# Approximate values from a learned model for materials that may not exist (not simulated directly)

Q: What does ML-HSE06 hybrid DFT give for SrRaBr₂F₂ [P4mm, tetragonal]?
A: The predicted E_g is 6.15 eV.

Task: estimate the ML-r2SCAN meta-GGA result for Li₆Cu₂PtO₆ (lithium copper platinum oxide) [Immm, orthorhombic] (at 300 K).
Answer: lattice thermal conductivity κ_l in the absence of isotopic disorder 10.7 W/m-K

Task: estimate the ML-r2SCAN+rVV10 with HSE06 band edges result for Bi(0001) on Li-ended LiAlO2(101) (γ-LiAlO2 structure).
Answer: n-type barrier height 3.41 eV

Task: estimate the ML-r2SCAN+rVV10 result for cubic InSb(111)A/tetragonal AlInP₂(100) [zincblende (110)] (remark: this method failed a lab check).
Answer: work of separation W_sep 0.81 J m⁻²

Q: What does ML-r2SCAN+rVV10 give for BaScTi3Te5 [P213]?
A: The plasma frequency ω_p is 1.10 eV.

Q: What does ML-r2SCAN with HSE06 band edges give for V on Mg's site in MgZn2S3 [Imm2] (in the growth that favours it most) (remark: further charges may be stable)?
A: The defect formation enthalpy with the Fermi energy at midgap is 0.93 eV.

Task: estimate the ML-r2SCAN meta-GGA result for intermetallic La₃RhGa₄ [P2, monoclinic].
Answer: bulk modulus B_0 65 GPa

Q: What does ML-HSE06 + SOC give for In0.875Ga0.125P/In0.75Al0.25P on InP(001) (remark: this method failed a lab check)?
A: The barrier height for electrons going from In₀.₈₇₅Ga₀.₁₂₅P to In₀.₇₅Al₀.₂₅P is 0.32 eV.

Q: What does ML-HSE06 hybrid DFT give for FrCoIrCl₆ (francium cobalt iridium chloride) [C2, monoclinic]?
A: The predicted E_g is 3.50 eV.

Task: estimate the ML-HSE06 hybrid DFT result for AlMgCaPN₄ [Pc, monoclinic].
Answer: predicted E_g 4.68 eV

Q: What does ML-HSE06 hybrid DFT give for Zn3Al6SiP4Se8 [I-4]?
A: The modulus of elasticity in shear is 35.2 GPa.

Q: What does ML-HSE06 hybrid DFT give for Sm on Ca's site in Ca5Ga6O14 [Cmc21] (remark: further charges may be stable; 4f levels left out)?
A: The donor level (+1/0) above E_v is 4.90 eV.

Task: estimate the ML-r2SCAN meta-GGA result for a dilute Ru solute in Au [Fm-3m].
Answer: solution energy E_sol (elemental solute reference) 1.41 eV

Task: estimate the ML-r2SCAN meta-GGA result for In in Ag at 450 K.
Answer: grain-boundary segregation free energy ΔG_seg -0.14 eV

Q: What does ML-r2SCAN+rVV10 with HSE06 band edges give for the Ta(100)/single-layer GaS contact (remark: this method failed a lab check)?
A: The n-type barrier height is 1.75 eV.

Task: estimate the ML-r2SCAN meta-GGA result for the InP(110)/Zr₅Si₃ interface.
Answer: interfacial energy -0.07 J m⁻²

Task: estimate the ML-r2SCAN+U result for NdGaO3 [Pnma].
Answer: m_e* 0.43 mₑ

Task: estimate the ML-r2SCAN meta-GGA result for MgBa₂C₆O₆N₆ [R3̄, rhombohedral].
Answer: E_f -1.38 eV atom⁻¹

Task: estimate the ML-r2SCAN meta-GGA result for Ca₃Al₃Ni₇P₇ (calcium aluminum nickel phosphide) [Pmmm, orthorhombic].
Answer: electrical resistivity at 300 K 34.3 uOhm cm

Task: estimate the ML-r2SCAN meta-GGA result for the (0001) face of EuMg₂OsH₈ (europium magnesium osmium hydride) [P3̄m1, trigonal].
Answer: ionization potential 2.39 eV

Q: What does ML-r2SCAN with HSE06 band edges give for In on Pb's site in Pb4ZrTi3O12 [I4mm] (in the growth that favours it most) (remark: further charges may be stable)?
A: The defect formation enthalpy with the Fermi energy at midgap is 0.98 eV.

Task: estimate the ML-HSE06 hybrid DFT result for La₄Ge₂I₃ [P3̄m1, trigonal].
Answer: predicted E_g 0.00 eV

Q: What does ML-r2SCAN meta-GGA give for amorphous FeHfSi (atomic ratio Fe:Hf:Si = 69:17:14) (remark: a learned potential made the glass; the modulus is about 15% above a fully relaxed glass's)?
A: The elastic modulus (E) is 141 GPa.

Task: estimate the ML-HSE06 hybrid DFT result for Ca₂PVO₆ [P2₁/c, monoclinic].
Answer: ε_∞ 3.65